Machine-learning estimates for possibly hypothetical materials (not first-principles results):

ML-DFT (r2SCAN) run on Co2Ni8Pt3Ti3 [I-42m] finished: shear modulus = 95 GPa
ML-DFT (r2SCAN) run on HfPo2 [P63mc] finished: shear modulus = 12.1 GPa
ML-DFT (r2SCAN) run on Ga5Ge6Na4Pd5 [I4mm] finished: shear modulus = 22.3 GPa
ML-r2SCAN+rVV10 run on Mg2Al15In5Se20S12 [C2/c] finished: shear modulus = 18.5 GPa
ML-DFT (r2SCAN) run on Ge4Ni3Pt3Si2Zn6 [P-3m1] finished: shear modulus = 37.3 GPa
ML-r2SCAN+U run on Li2Ga(SO4)2·2H2O [P21/c] finished: shear modulus = 30.1 GPa
ML-r2SCAN+rVV10 run on AuBi2Y [P4/nmm] finished: shear modulus = 21.5 GPa
ML-DFT (r2SCAN) run on MnNbRuZn [F-43m] finished: shear modulus = 51 GPa
ML-r2SCAN+U run on BaCrWO6 [C2] finished: shear modulus = 37.5 GPa
ML-DFT (r2SCAN) run on CuGaMnS3 [Cm] finished: shear modulus = 28.4 GPa
ML-DFT (r2SCAN) run on GeSSe [P-1] finished: shear modulus = 7.2 GPa
ML-r2SCAN+rVV10 run on AgMg2ScSe4 [I4/mmm] finished: shear modulus = 39.3 GPa
ML-r2SCAN+rVV10 run on Au3Ca8CuPt7Sr11 [Cmcm] finished: shear modulus = 17.6 GPa
ML-DFT (r2SCAN) run on BaSe4V [P4/nbm] finished: shear modulus = 15.2 GPa
ML-r2SCAN+rVV10 run on PbCu2O2 [Cmc21] finished: shear modulus = 17.8 GPa
ML-r2SCAN+U run on Mn3NbCuNi3O13 [Cmcm] finished: shear modulus = 78 GPa